Task: estimate the ML-r2SCAN+rVV10 shifted to the HSE06 gap result for Ca₃SeS₂ (Amm2).
Answer: refractive index n (λ → ∞) 2.2

Task: estimate the ML-r2SCAN+rVV10 and r2SCAN result for the sodium silver tin sulfide NaAgSnS₃ (Cc).
Answer: polaronic binding energy of a conduction electron 23 meV

Q: What does ML-r²SCAN give for the strontium ruthenium silicide SrRu₂Si₂ (I4/mmm)?
A: The stiffness coefficient c13 is 49 GPa.

Task: estimate the ML-r2SCAN+rVV10 result for Pt₃Sn(111) on a Mg₂SiO₄(100) substrate.
Answer: interfacial separation 2.2 angstrom

Task: estimate the ML-r²SCAN result for ZrRu₆Al₅ intermetallic (Immm).
Answer: Debye temperature TD 491 K

Q: What does ML-r2SCAN+rVV10 give for PTe (C2/m)?
A: The energy separation ΔE to the next valence band is 0.52 eV.

Task: estimate the ML-r2SCAN and r2SCAN+rVV10 result for Mo2WS6 (Pm).
Answer: refr. index 3.3

Q: What does ML-r²SCAN give for YNi₂O₂C (I4/mmm)?
A: The ħω_p (intraband, unscreened) is 3.1 eV.

Q: What does ML-GW (G0W0 from r2SCAN) give for ordered Hf₀.₅Ti₀.₅O₂ (P1̄)?
A: The bandgap calculated with spin–orbit coupling (SOC) is 5.2 eV.

Task: estimate the ML-r2SCAN+rVV10 result for the lead protactinium iodide PbPaI₆ (R3̄).
Answer: ρ_calc 5.7 g/cm^3

Q: What does ML-r2SCAN+rVV10 give for Sr₃O₂S (I4/mmm)?
A: The conduction-band effective mass parallel to the ab plane is 0.4 m_0.

Task: estimate the ML-r2SCAN+rVV10 result for the orthorhombic SrCaGe(100)/cubic PbTe(110) interface.
Answer: shortest interatomic distance across the interface 2.8 angstrom